These calculated values have been blurred a little, so none is exact.

For beryllium substituted for aluminum or gallium at the interface between Al0.25Ga0.75N and the GaN(0001) substrate (2.85×10¹⁴ per cm²), we find the approximate HSE impurity transfer energy from bulk GaN to bulk Al0.25Ga0.75N to be 0.01 eV.
Checked the approximate r²SCAN E_seg (relative to bulk In0.5Ga0.5As) for In0.5Ga0.5As on InP(001) with F incorporated interstitially at the interface (0.72×10¹⁴ per cm²) and got -0.32 eV.
Note on the In0.1875Ga0.8125As0.4375P0.5625–Al0.1875Ga0.8125As heterointerface on a (110) GaAs substrate: band offset VBM(first layer) − VBM(second layer) with approximate HSE06 + SOC is about -0.3 eV.
System: F on O's site next to Ge on Y's site in cubic Y2O3 (Ia-3) (remark: some electrons of F_O–Ge_Y(-4) may be the host's own; the host may rearrange around F_O–Ge_Y(-4); some electrons of Ge_Y(-3) may be the host's own); functional: approximate r²SCAN; binding energy (energy released on pairing) for (F_O-Ge_Y)⁴⁻ formed from F_O⁻ + Ge_Y³⁻: 0.98 eV.
For Ga for Si in plane 3 (site 1, with 4 Si as neighbours) at a contact of amorphous Zr0.50Si0.50 on Si, sample 3, approximate r²SCAN (VASP, relaxed, force limit: 0.01) gives the E_seg relative to the bulk as -0.51 eV.
Entry for the In0.375Ga0.625As–In0.75Al0.25As0.0625P0.9375 heterointerface on a (001) InP substrate: approximate HSE06 + SOC band offset VBM(first layer) − VBM(second layer) = about 0.40 eV.
The approximate r²SCAN+rVV10 with HSE06 band edges result for the band offset CBM(top layer) − CBM(bottom layer) of a bilayer with MgAl2S4 on top of MoTe2 is about 0.70 eV.
In this work, the binding energy (energy released on pairing) for neutral pair from neutral constituents for a complex of a substitutional fluorine impurity at the oxygen site and a substitutional aluminum impurity at the silicon site (F_O–Al_Si) in zircon-type HfSiO4 at the approximate HSE level is 7.1 eV.
The binding energy (energy released on pairing) for EF at the VBM obtained with approximate HSE for C on B's site next to interstitial H in BN (F-43m) is -0.90 eV.
